Surrogate-model predictions

zinc-blende GaAs (F-43m), complex of a Na_Ga substitution and a C atom at an interstitial site
functional: surrogate HSE06
remark: shallow levels aren't counted
(0/-1) level measured from the valence band maximum: 0.73 eV